ML estimates for possibly hypothetical materials:

crystal  space group  theory  onset of direct absorption at 1 per μm [eV]
SrCrNpO6  P-31c  ML-r2SCAN shifted to the HSE06 gap  2.48
Ba6IrN2I3  C2/m  ML-r2SCAN+rVV10 shifted to the HSE06 gap  2.14
BiGeSbO6  P312  ML-r2SCAN shifted to the HSE06 gap  4.18
LiGaAs2Se6  C2  ML-r2SCAN+rVV10 shifted to the HSE06 gap  2.08
CaCuF6  Pmma  ML-r2SCAN+U shifted to the HSE06 gap  2.25
Na6RaH8  Fm-3m  ML-r2SCAN+rVV10 shifted to the HSE06 gap  4.35
HfRuRh2Sb2  R3m  ML-r2SCAN shifted to the HSE06 gap  1.56
ZnCo3(Nb2O7)2  P-1  ML-r2SCAN+U shifted to the HSE06 gap  3.70
Bi2NiIrO6  P21/c  ML-r2SCAN+U shifted to the HSE06 gap  1.23
Li4Ca6TiPtO12  P-1  ML-r2SCAN shifted to the HSE06 gap  4.14
LiCaRhF6  P312  ML-r2SCAN shifted to the HSE06 gap  4.82
CdGaPS  R3m  ML-r2SCAN+rVV10 shifted to the HSE06 gap  2.23